{"compound": "AgCu4ZnO8", "space_group": "No. 119", "method": "ML-r²SCAN", "compression modulus [GPa]": 166}
{"compound": "La3MnN5", "space_group": "I4/mcm", "system": "(100) surface", "method": "ML-r²SCAN+rVV10", "surface energy [J/m^2]": 1.34}
{"compound": "amorphous Y58Mg39Si3 oxide", "method": "an ML model of a learned potential", "density ρ [g/cm³]": 4.36}
{"compound": "V5W4Pt", "space_group": "No. 123", "method": "ML-r²SCAN", "compression modulus [GPa]": 256}
{"compound": "FePO4", "space_group": "P21/c", "method": "ML-r²SCAN+U and HSE06", "ε(0)": 7.6}
{"compound": "Al6Si3Se10O5", "space_group": "No. 1", "method": "ML-r²SCAN and HSE06", "ε(0)": 6.6}
{"compound": "Rb2Cu3SnF12", "space_group": "No. 166", "method": "ML-r²SCAN+U", "formation energy from the elements [eV/atom]": -2.42}
{"compound": "amorphous 53ZrO2–47SrO (mol%)", "method": "ML-r²SCAN with HSE06's shift", "remark": "a learned potential made the glass; this method failed a lab check", "estimated Tauc gap energy E_T [eV]": 5.22}
{"compound": "BaRaPu2Si6O18", "space_group": "No. 148", "method": "ML-r²SCAN", "electronic part of the relative permittivity (ε_el)": 3.15}
{"compound": "La2Y4Te6S3", "space_group": "P2", "method": "ML-HSE", "electronic part of the relative permittivity (ε_el)": 7.90}
{"compound": "CrGa2Sb2", "space_group": "No. 72", "method": "ML-r²SCAN", "formation energy from the elements [eV/atom]": -0.04}
{"compound": "AgGe2(AsO4)3", "space_group": "R-3c", "method": "ML-r²SCAN+rVV10", "electron effective mass m* [m_e]": 0.33}
{"compound": "Ca6Ge5O15", "space_group": "No. 4", "method": "ML-r²SCAN+U", "hole effective mass m_h* [m_e]": 8.7}
{"compound": "Cu2Ga", "space_group": "No. 62", "method": "ML-r²SCAN", "modulus of rigidity [GPa]": 44.2}
{"compound": "PdTe/Si(111) Schottky junction", "method": "ML-r²SCAN", "energy per unit interface area [J/m^2]": 0.09}
{"compound": "In0.4375Ga0.5625As/In0.4375Al0.5625As on InP(110)", "method": "ML-HSE06+SOC", "remark": "this method failed a lab check", "VBO (In0.4375Ga0.5625As − In0.4375Al0.5625As) [eV]": 0.30}
{"compound": "a-Al0.71B0.29O0.814N0.458", "method": "ML-r²SCAN+rVV10", "remark": "a learned potential made the glass", "density ρ [g/cm³]": 2.84}
{"compound": "Ta2WMo8", "space_group": "No. 8", "method": "ML-r²SCAN", "estimated band-gap energy [eV]": 0.00}
{"compound": "Ga", "space_group": "Im-3m", "system": "dilute Al solute", "method": "ML-r²SCAN", "solution enthalpy referenced to the pure solute element [eV]": 0.21}
{"compound": "(10-14)-oriented Ti2NS2 surface", "space_group": "No. 166", "method": "an ML model of the study of adsorption in HSE06+D4 (starting from r²SCAN's structures)", "HSE06-D4 E_ad of O [eV]": 0.85}
{"compound": "Ir", "space_group": "No. 223", "system": "isolated Sr solute atom", "method": "ML-r²SCAN", "solution enthalpy referenced to the pure solute element [eV]": 3.82}
{"compound": "NiOsBi4", "space_group": "No. 4", "method": "ML-r²SCAN", "formation energy from the elements [eV/atom]": 0.15}
{"compound": "interface between Cr(110) and Si-ended W5Si3(110)", "method": "ML-r²SCAN+rVV10", "remark": "this method failed a lab check", "work of interfacial separation per unit area [J/m^2]": 3.98}
{"compound": "Ba3Pm2Pd6S15", "space_group": "No. 11", "method": "ML-r²SCAN+rVV10", "electron effective mass m* [m_e]": 0.97}
{"compound": "interface between Pb(111) and Ca-ended CaSnO3(010)", "method": "ML-r²SCAN+rVV10 with HSE06 band edges", "barrier height Φ_Bn [eV]": 0.75}
{"compound": "Rh(110)–ML MoTe2 interface", "method": "ML-r²SCAN+rVV10", "work per unit area to rigidly separate the interface [J/m^2]": 1.76}
{"compound": "Ra4HfTi3O12", "space_group": "No. 107", "system": "Ra interstitial migration, ion charge: 2, path: the easiest", "method": "ML-r²SCAN on a learned potential's paths", "migration barrier [eV]": 0.12}
{"compound": "TaCr2/Ge(001) Schottky junction", "method": "ML-r²SCAN", "energy per unit interface area [J/m^2]": 1.02}
{"compound": "Eu3LuGe4O14", "space_group": "Fmmm", "method": "ML-r²SCAN", "formation energy from the elements [eV/atom]": -2.59}
{"compound": "VFeIr3Pd3S20", "space_group": "No. 8", "method": "ML-HSE", "estimated band-gap energy [eV]": 0.42}
{"compound": "Ti3(CN2)4", "space_group": "No. 99", "method": "ML-r²SCAN", "compression modulus [GPa]": 120}
{"compound": "YBiHf2", "space_group": "R-3m", "method": "ML-r²SCAN+rVV10, from the Fermi surface", "average plasma frequency ω_p [eV]": 3.28}